Task: estimate the ML-r²SCAN and r²SCAN+rVV10 result for triclinic Ba2LiIn2AgTe6 (P-1).
Answer: Δn 0.151

Task: estimate the ML-HSE06 hybrid DFT result for half-Heusler LiGaSi.
Answer: predicted Eg (with SOC) 0.45 eV

Q: What does ML-r²SCAN+rVV10 give for Sn6NiTe5 (C2)?
A: The formation energy with SOC is -0.13 eV per atom.

Q: What does ML-HSE06 + spin-orbit coupling give for the Ge0.84375Si0.15625/Sn0.125Ge0.875 interface grown on Sn0.5Ge0.5(001)?
A: The predicted band gap Eg of Ge0.875Sn0.125 is 0.101 eV.

Task: estimate the ML-r²SCAN+rVV10 result for trigonal Ni4Pt2WSe11 (P3m1).
Answer: product of resistivity and electron mean free path along the most favourable axis 38.3 ×10⁻¹⁶ Ω m²

Task: estimate the ML-r2SCAN meta-GGA result for BaCaZn2F8 (I-4).
Answer: largest piezoelectric shear constant d 15.7 pC/N

Task: estimate the ML-r2SCAN meta-GGA result for monoclinic Ta2Ti4Mo6Ir3W5 (Cm).
Answer: magnetisation μ0M 0.019 T

Task: estimate the ML-r2SCAN meta-GGA result for Mg2MnRuN4 (P-4).
Answer: formation energy with SOC -0.45 eV per atom